Estimates, from a fitted model

Columns: ML-estimated thermal conductivity [W m⁻¹ K⁻¹]; ML-estimated polycrystalline bulk modulus [GPa]; ML-estimated highest phonon frequency [cm⁻¹]
Ba₄Hf₃O₁₀ | 3.3 146 644
CaAg4S2 | 0.57 62 259
HgAlSe₃ [R-3, no. 148] | 0.75 35.7 398
InTaSe₂ [P-6m2, no. 187] | 7.7 48.1 268
Ba₄Sm₄ZrO₁₂ | 1.5 112 673
RbSrAs | 1.1 24.8 151
K0.8InAg0.2Se2 | 0.73 21.7 247
GeTe₃ | 1.1 24.5 218
Ca₆W₄S₃O₂₁ | 2.1 65 1049
NaTbTaHO₄ | 1.9 105 1470
BaBiPbS₃F [P4/nmm, no. 129] | 0.72 40.4 322
YRhSb | 10 112 209
AsRhSe | 10 148 295
BTe | 38 37.9 1041
Mn0.99Be0.01S | 5.1 60 302
NiAs₃ [Im-3, no. 204] | 16 109 288
Li3Cd2Ga3Te8 | 2.0 33.6 329
lithium aluminum disulfide | 10 50 466
ordered GaSb₀.₁₂₅As₀.₈₇₅ | 12 71 268
Y₂Ga₂Ag₂Mo₂O₁₁ | 2.3 137 781
PrIrSe₂O [P4/nmm, no. 129] | 2.3 96 469
CuBiSeCl₂ | 0.8 41.2 255
SmCuN | 4.3 121 510
NaCuH2C2O5F | 1.5 33.3 2887
CsHoF₄ | 1.7 43.1 442
VGeSe3 | 2.8 43.1 370
P₄I₂O₅ | 2.6 13.5 1108
AlTe [I4/mcm] | 3.6 28.8 364
ZrSb2S7 | 1.4 28.4 425
Ba₂PN₃ | 2.8 84 1055
AsSeTe₃ | 0.77 34.5 224
NaTmSe₂ [R-3m, no. 166] | 2.9 42.8 193